Machine-learning estimates, not calculations

Crystal & Space group & System & Method & Result \\
\hline
zinc-blende BAs & - & +1 state of Ni(i) & surrogate r2SCAN & migration energy 1.08 eV \\
AlAs & F-43m & Mo in interstitial configuration in charge state +1, zinc-blende & estimated r2SCAN & rate-limiting migration barrier 1.37 eV \\
SiC & P63mc & mobile interstitial N with charge +3, 4H & ML-estimated r2SCAN & migration barrier 1.66 eV \\
WSe2 & P63/mmc & interstitial Cu diffusion, bulk 2H, charge +1 & ML-r2SCAN & migration barrier 0.63 eV \\
In2O3 & Ia-3 & rhenium migration by the vacancy mechanism, bixbyite, on In's site, paired with a vacancy of In, charge +1 & ML-r2SCAN & migration barrier 3.22 eV \\
Ga2O3 & C2/m & C on interstitial sites carrying total charge -2, β-phase & ML-r2SCAN & migration enthalpy 1.48 eV \\
Al2O3 & R-3c & Zn(i)^0, corundum & surrogate r2SCAN & migration barrier 1.46 eV \\
fluorite-type NiSi2 & - & Ti_Si with a neighbouring V_Si & ML-predicted r2SCAN & migration barrier 1.81 eV \\
CoSi2 & Fm-3m & substitutional Cu on the Si sublattice diffusing with a Si vacancy, fluorite-type & ML-r2SCAN & migration enthalpy 1.66 eV \\
α-quartz SiO2 & - & Ga atom at an interstitial site with charge +3 & surrogate r2SCAN & migration barrier 0.19 eV \\
Au & Fm-3m & vacancy-mediated Ge diffusion, fcc, on Au's site, paired with a vacancy of Au & estimated r2SCAN & rate-limiting migration barrier 0.29 eV \\
HfO2 & - & Ti_i with charge +1, monoclinic & estimated HSE06 & migration barrier 2.91 eV \\